Estimates for ideal, clean interfaces

1. I4/mmm OsAl2(101) on P63/mmc MoS2(0001): estimated r2SCAN+rVV10 work of separation 0.88 J/m²
2. P213 ZrOS(100) on P63/mmc MoTe2(0001): estimated r2SCAN+rVV10 work of separation 0.52 J/m²